Neural-network predictions for known or invented materials.

ML-DFT (r2SCAN) predicts that a (10-11)-oriented surface of OZn5 (P6/mmm) has a half the trace of the surface stress tensor (tensile positive) of 1.28 N/m.
ML-DFT (r2SCAN) predicts that a (100)-oriented surface of Ti3Cu3S (Fd-3m) has a half the trace of the surface stress tensor (tensile positive) of 1.04 N/m.
ML-DFT (r2SCAN) gives a (110)-oriented surface of AuAl2 (Fm-3m) a half the trace of the surface stress tensor (tensile positive) of 0.49 N/m.
ML-DFT (r2SCAN) gives a (110)-oriented surface of ordered W0.75Mo0.25 (Fm-3m) a half the trace of the surface stress tensor (tensile positive) of 4.27 N/m.